Machine-learning estimates, not calculations

Calculations on Fd-3m YNi2(111) on P63/mmc MoSe2(0001) with surrogate r2SCAN+rVV10 (remark: this method failed a lab check: work of separation) yield a separation work of 1.6 J/m2.

With surrogate r2SCAN+rVV10, we obtain for P63/mmc Nb4AlC3(0001) on I4/mmm ZrH2(101) a separation work of 3 J/m2.

Calculations on As(0001) [R-3m] deposited on LaNi2(111) [Fd-3m] with surrogate r2SCAN+rVV10 yield a separation work of 1.7 J/m2.

Calculations on Cr3C2(101) [Pnma] deposited on Nb2AlC(0001) [P63/mmc] with surrogate r2SCAN+rVV10 yield a separation work of 5.3 J/m2.

Calculations on TiAl3(112) [I4/mmm] deposited on Nb2GaC(0001) [P63/mmc] with surrogate r2SCAN+rVV10 yield a separation work of 4.2 J/m2.

Calculations on AgMg(110) in contact with Hf-terminated SrHfO3(101) with surrogate r2SCAN+rVV10 (remark: this method failed a lab check: a work of adhesion's change between two substrates) yield an ideal work of separation (W_sep) of 1.1 J/m2.

Calculations on BaMg2P2(0001) [P-3m1] deposited on BaZnO2(0001) [P3121] with surrogate r2SCAN+rVV10 yield a separation work of 1.2 J/m2.

With surrogate r2SCAN+rVV10, we obtain for CoAl(100) [Pm-3m] deposited on KHoS2(0001) [R-3m] (remark: this method failed a lab check: work of separation) a separation work of 0.5 J/m2.